Calculated results with some random noise added

Within approximate HSE06, Sr on Hf's site next to Ta on Hf's site in monoclinic HfO2 in P21/c is found to have a pair binding energy ((Sr_Hf–Ta_Hf)[3-] from Sr_Hf[2-] + Ta_Hf[-], positive = bound) of -0.29 eV.
A complex of chlorine replacing oxygen and fluorine replacing oxygen in monoclinic ZrO₂ was studied in approximate HSE06, where its ε(4+/2+) − E_v equals 0.45 eV.